Q: What does ML-r2SCAN+rVV10 with HSE06 band edges give for barium hexafluoronickelate(IV) (11-20) (R-3m) with a lithium chloride (100) (Fm-3m) overlayer?
A: The valence offset (film less substrate) is 2.43 eV.

Q: What does ML-r2SCAN+rVV10 give for a (1 1 0)-oriented surface of BaMn3S4 (space group Cmc2_1)?
A: The ionization potential is 4.71 eV.

Q: What does ML-r2SCAN give for In4Ir7Sc5Si4Y3 (space group Pm)?
A: The bulk modulus is 133 GPa.

Task: estimate the ML model of a dielectric-dependent hybrid + SOC result for the potassium niobate/PbZr0.25Ti0.75O3 heterojunction, coherently strained to (001)-oriented SrTiO3 (remark: this method failed a lab check).
Answer: hole barrier from the first layer into the second -1.07 eV

Q: What does ML-HSE06 give for a (10-10)-oriented surface of Se2Tl2 (space group P-62m) (from the bulk band edges)?
A: The ionization potential is 4.74 eV.

Q: What does ML-r2SCAN give for NbNi3Pd2 (space group Cmmm)?
A: The bulk modulus is 211 GPa.

Task: estimate the ML-HSE06 result for Bi6GdIn12 (space group P6_3/mmc).
Answer: predicted band gap 0.00 eV

Task: estimate the ML-r2SCAN result for Mg2V3 (space group P4/mbm).
Answer: shear modulus 43.4 GPa

Task: estimate the ML-r2SCAN+rVV10 result for the Td-WTe2/platinum ditelluride monolayer contact.
Answer: unrelaxed work of separation 0.27 J/m²

Task: estimate the ML-r2SCAN+rVV10 result for Pr2Cd3Sb4 (space group Pc) (remark: 4f levels left out).
Answer: predicted band gap 0.00 eV

Task: estimate the ML-r2SCAN+rVV10 with HSE06 band edges result for Sn(100) on SrHfO3(001) (orthorhombic perovskite structure).
Answer: electron barrier 1.86 eV

Task: estimate the ML-r2SCAN+rVV10 result for the hafnium silicate (100)/CuZn(110) interface (remark: this method failed a lab check).
Answer: work of separation 0.75 J/m²

Task: estimate the ML-HSE06 result for a (1 0 1)-oriented surface of Hf2InPRb2Te20 (space group I-42m) (from the bulk band edges).
Answer: ionization potential 4.94 eV

Task: estimate the ML-r2SCAN result for a single Pd ↔ Sr site swap in Pd5Sr (space group P6/mmm) (charge: 0).
Answer: energy to exchange two nearby atoms 3.43 eV

Q: What does ML-r2SCAN with HSE06's shift give for In2O3-WO3-GeO2 glass (32.3 mol% GeO2 and 29 mol% In2O3, balance WO3) (remark: a learned potential made the glass; this method failed a lab check)?
A: The predicted Tauc gap is 3.95 eV.

Q: What does ML-r2SCAN+rVV10 give for Re(0001) on CuAlO2(01−12) (delafossite structure) (remark: this method failed a lab check)?
A: The work of separation is 1.62 J/m².